# Properties predicted by machine learning for possibly hypothetical materials

When Sc2PdEr [P2_1/m] is calculated with ML-DFT-r2SCAN, the hydrostatic bulk modulus is 72 GPa.

When Y3Sc2Zn2In3Pd10 [I4/mmm] is calculated with ML-DFT-r2SCAN, the interband ε2 (1 eV) is 26.

We ran ML-DFT-r2SCAN on LaSc2Au4Sn [R-3m] and found that its interband ε2 (1.5 eV) is 30.

When Zr3NiPdAuAl3 [P-6] is calculated with ML-DFT-r2SCAN, the elastic constant (C33) is 183 GPa.

We ran ML-r2SCAN+U on Ba6YFe(BO3)6 [P-1] and found that its predicted least direct gap is 2.8 eV.

We ran ML-DFT-r2SCAN on Sc2Pt2GaGe3 [Cm] and found that its transverse sound speed is 2.3 km/s.

When Sc12TiAl23Si3 [Pmma] is calculated with ML-DFT-r2SCAN, the daylight through a 10 nm film is 19 %.

We ran ML-DFT-r2SCAN on LaMgPt2Nb [I-4m2] and found that its interband ε2 (1 eV) is 31.

When Ra2Al7O18 [P-1] is calculated with ML-DFT-r2SCAN, the density is 5.1 g/cm³.

When CeGdHf7B3O22 [Pc] is calculated with ML-DFT-r2SCAN, the largest spin moment within a sphere is 6.9 μB.

We ran ML-r2SCAN+rVV10 with HSE06 band edges on an Ag vacancy (V_Ag) in Ag2MgSnS4 [Pc] (remark: further charges may be stable) and found that its transition level below conduction band (0/-1) is 1.8 eV.

When SrZnO2 [Pna21] (at 300 K) is calculated with ML-DFT-r2SCAN, the tunnelling percent of conductivity is 10.